These calculated values have been blurred a little, so none is exact.

For hafnium hopping between interstitial positions in monoclinic indium gallium zinc oxide (InGaZnO₄) (#10, ordered crystalline, +4 charge state) (remark: In r2SCAN a form with the displaced host atom further from the guest, or the host further rearranged, lies up to 0.9 eV below the lowest compact form), the upper bound on the migration barrier (in all three dimensions) at the approximate r2SCAN level of theory is about 2.50 eV.
Approximate HSE06+SOC | In0.625Ga0.375As/AlAs0.375Sb0.625 on InP(001) | hole barrier from the first layer into the second | about 0.09 eV
Q: What is the approximate HSE06 binding energy (positive if they attract) (v_Si(-1) + H_i(+1) → v_Si–H_i(0)) for a vacancy–hydrogen defect pair (V_Si–Hᵢ) in zinc-blende SiGe (ordered alloy phase)? A: 1.9 eV.
Next is interfacial F_i in Si₀.₇₅Ge₀.₂₅/Si(110) (areal density 1.19 × 10¹⁴ cm⁻²) (remark: the alloy is an ordered stand-in), where approximate r2SCAN puts the partition energy (inside Si0.75Ge0.25 less inside Si) at about 0.09 eV.
Result for Ima2 Sr2In2O5(100) on Pm-3m PbTiO3(110), approximate r2SCAN+rVV10 with HSE06 band edges level, valence offset (film less substrate): about -0.2 eV.
Note that the approximate r2SCAN energy relative to the main interface site (in place of Ge, in the first atomic layer of Ge) for the GaAs/Ge(001) heterojunction with Si replacing an interfacial Ge atom (areal density 1.55 × 10¹⁴ cm⁻²) is 0.00 eV.
